None of the values below was calculated or measured; each is a machine-learned estimate of what the named method would yield. Some random noise has been added.

If you need the interfacial work of separation for the interface between Cu3Au(111) and calcium fluoride (111) containing S at 12.4 atoms per nm² (remark: this method failed a lab check: a work of adhesion's change between two substrates), ML-r2SCAN+rVV10 gives 0.4 J/m².
In this work, the dopant segregation energy (positive if the dopant prefers the semiconductor interior to every interface site) for the B_Ge substitutional defect at the interface that germanium(100) forms with VRh3 (remark: an idealized interface) at the ML-r2SCAN level is -0.2 eV.
We report the ML-r2SCAN segregation energy per dopant atom for an interface between purple plague and silicon(100) containing the C interstitial (remark: an idealized interface) as -2.2 eV.
Density functional theory with ML-r2SCAN puts the interfacial work of separation (both surfaces relaxed, impurity retained by the one that binds it more strongly) for thallium(0001) deposited over 13.8 atoms of B per square nanometre on molybdenum disilicide (101) (remark: not checked against measurements) at 0.4 J/m².
Method: ML-r2SCAN; property: interfacial work of separation (both surfaces relaxed, impurity retained by the one that binds it more strongly); structure: nickel(001) on O-terminated PtCoO2(0001) with N at a dose of 4.2e14 cm^-2 trapped beneath the film (remark: not checked against measurements); value: about 1.92 J/m².
The impurity-modified work of separation obtained with ML-r2SCAN for copper(111) on lithium fluoride (110) with 5.4 atoms/nm² of Mn where the two meet (remark: not checked against measurements) is 0.77 J/m².
In this work, the binding energy (positive if they attract) (between neutral defects) for the H_Ge–H_i pair in zinc-blende Si0.5Ge0.5 (ordered arrangement of the alloy atoms) at the ML-HSE06 level is 2.4 eV.
